Machine-learning estimates.

Task: estimate the ML-r²SCAN+rVV10 result for the (101) surface of PI [C2/m].
Answer: surface formation energy 0.17 J/m²

Q: What does ML-r2SCAN meta-GGA give for a dilute Zn dopant in Ti [P63/mmc, no. 194]?
A: The solution enthalpy referenced to the pure solute element is -0.25 eV.

Task: estimate the ML-RPBE result for the (110) surface plane of CaSiN2 [Cmce, no. 64].
Answer: E_ad of H using RPBE 0.19 eV

Task: estimate the ML-r2SCAN meta-GGA result for Si–Y–La–O–N glass (22.1 at.% Si, 12 at.% Y, 3.4 at.% La, 53.2 at.% O and 9.4 at.% N) (remark: a learned potential made the glass).
Answer: estimated E_g (with band tails) 3.80 eV